# Surrogate-model predictions (not first-principles results)

compound, symmetry, method, hole effective mass along [001] [m0]
CsCaInCl₆, "P312, trigonal", ML-r2SCAN+rVV10, 21.1
Gd₂TmS₅, "Pnma, orthorhombic", ML-DFT-r2SCAN, 1.88
GeZnF₄, "I4₁/a, tetragonal", ML-DFT-r2SCAN, 2.70
Hf₂Pt₂GaSb, "I-42d, tetragonal", ML-DFT-r2SCAN, 1.11
CsNaLi4Sb2, Pmm2, ML-r2SCAN+rVV10, 7.2
K₂SeAgH₆, "P-3m1, trigonal", ML-DFT-r2SCAN, 1.55
C₄H₁₆Cl₆N₂Sn, "Pnnm, orthorhombic", ML-r2SCAN+rVV10, 2.82
SrSnSe₂, "P6₃mc, hexagonal", ML-r2SCAN+rVV10, 0.202
LaInSe₃, "Cmcm, orthorhombic", ML-r2SCAN+rVV10, 0.56
Cs₄CdBr₆, "R-3c, rhombohedral", ML-r2SCAN+rVV10, 11.0
MnSi4(PO4)6, R-3, ML-r2SCAN+U, 6.8
VWReS₆, "P6₃/m, hexagonal", ML-r2SCAN+rVV10, 1.21